Estimates, from a fitted model

Columns: ML-estimated thermal conductivity k [W/(m K)]; ML-estimated average atomic volume [Å^3]
NaH3S2O6 1.44 11.4
Tl3NaTe2 0.445 32
AlCa2Ge2 4.44 24
LiS2 2.91 17.8
Bi2S2Se 1.02 26
HgK3C5O11 1.29 14.4
Ca2.958Fe0.099Al1.94Mn0.003Si3C1.2O10.8 4.16 12.2
NdH4I3O11 0.93 13.4
Ca1.008Mg0.984Cu0.0005Fe0.0045Mn0.003C2O6 5.8 10.6
InRuY 13.4 21
Er2Ca10BaSe8S6 2.02 26
Zn2CaCl6 (C2/m, monoclinic) 1.37 25
CdHg3Te4 1.07 34
In0.15Nb0.85As 4.53 18.1
Al5Ho3O12 9.3 10.7
Fe5Er3O12 5.4 11.7
Yb2.25Sc0.75Al5O12 5.7 10.4
BaF2H4O2 1.39 10.7
Na3Sn2I8Br3 0.413 39
In2Si2S7 1.60 23
BeN1.97Cr0.03O4 2.98 12.0
BeP 16.6 13.0
Sb2Se1.65S1.35 1.02 26
PdAs3 11.2 19.4
As0.6P0.4 9.1 21
NiSmSb 2.80 22
Zr0.4Ti0.6CoSb 13.0 17.6
Mn0.95Mg0.05PSe3 6.2 24
Na5CsS3 1.92 26
AlZr2HO6 3.79 10.3
Ta2Pd0.95O0.05S6 13.2 19.4
GdP2F2 3.01 16.2